Note: every value here is a machine-learned estimate of the named method's result; none was calculated or measured. Some random noise has been added.

Result for a single S atom replacing Si at an interface site in the CrGe/Si(111) stack (remark: an idealized interface), ML-r2SCAN level, segregation energy (best interface site versus semiconductor bulk, negative values favour pile-up): -2.8 eV.
Property: interstitial trapping energy (energy before capture minus energy after, neutral charge states throughout); system: interstitial Pt trapped by a complex of one vacancy and three S on adjoining lattice sites in Ge (Fd-3m); ML-HSE06 value: 2.0 eV.
The short answer is that the ML-r2SCAN interface segregation energy for the vanadium interstitial at the junction of amorphous Sc0.6La0.4O1.5 and Si(001) (remark: an idealized interface; a learned potential made the glass) is -2.6 eV.
ML-HSE06 puts the interstitial detachment energy (cost of moving the added interstitial far from the cluster, all species neutral) for interstitial F attached to the B2V complex in silicon at 2.90 eV.
The ML-r2SCAN solute segregation energy (energy with the dopant at its preferred interface site less that with it in the semiconductor) for the Se_Si substitutional defect at the interface of Si(111) with an overlayer of Ni2B (remark: an idealized interface) is about -1.7 eV.
What does ML-HSE06 give for the pair dissociation energy (energy needed to split the neutral pair into isolated neutral defects) of the Mn-on-Si substitution and Al on the Si sublattice on neighbouring sites in SiGe, ordered as zinc blende (the real alloy is random)? about 0.5 eV.
